Output of a DFT surrogate for possibly hypothetical materials (not first-principles results)

Q: What does ML-r²SCAN give for BaCa7Ru8O24 (P63/mmc)?
A: The Debye temperature is 532 K.

Task: estimate the ML-r²SCAN result for a neutral vacant O site (Va_O) in monoclinic CuVO3 (No. 12) (oxygen chemical potential at its upper limit).
Answer: unrelaxed formation energy 4.66 eV

Q: What does ML-HSE06 give for monoclinic SmCuTeS (No. 7)?
A: The volume is 23.5 Å³/atom.

Task: estimate the ML-r²SCAN result for rhombohedral UOCl4 (No. 160).
Answer: strongest infrared line's intensity 1006 km/mol

Q: What does ML-r²SCAN give for monoclinic Hf6W3Mo2Re6Zn (No. 5)?
A: The states at Fermi level with spin-orbit coupling is 0.562 per eV per atom.

Q: What does ML-r²SCAN give for orthorhombic ZrGa2CoB3 (No. 63)?
A: The largest atomic moment is 0.67 μB.

Task: estimate the ML-r²SCAN result for orthorhombic Hf2ScNb3N6 (No. 25).
Answer: elastic constant (C12) 152 GPa

Q: What does ML-r²SCAN give for tetragonal V4Ru5In (No. 123)?
A: The highest plasma frequency is 4.05 eV.

Q: What does ML-r²SCAN give for tetragonal Ca8Mg3CrAg2Au13 (No. 100)?
A: The resistivity times mean free path along worst axis is 22.6 ×10⁻¹⁶ Ω m².

Task: estimate the ML-r²SCAN result for YCuIn (P-62m).
Answer: Poisson ratio 0.271

Q: What does ML-r²SCAN give for orthorhombic TiRhZn2 (No. 59)?
A: The resistivity times mean free path along worst axis is 23.3 ×10⁻¹⁶ Ω m².

Task: estimate the ML-r2SCAN+rVV10 result for monoclinic GaAlTe2 (No. 7).
Answer: electron mass (along c) 0.49 m_e

Q: What does ML-r2SCAN+U, of the electrons alone, at long wavelengths give for orthorhombic LiBa4IrTe2O12 (No. 38)?
A: The birefringence is 0.087.

Q: What does ML-r2SCAN+U shifted to the HSE06 gap give for K2MoF6 (P42/mnm)?
A: The direct absorption at 589 nm is 0.0 per μm.

Q: What does ML-r²SCAN give for trigonal HgAl12Ti4O27 (No. 147)?
A: The Debye temperature of the mean phonon frequency is 869 K.

Q: What does ML-r2SCAN+rVV10 give for monoclinic BeCdTe2 (No. 15)?
A: The vibrational free energy (50 K) is 30.8 meV/atom.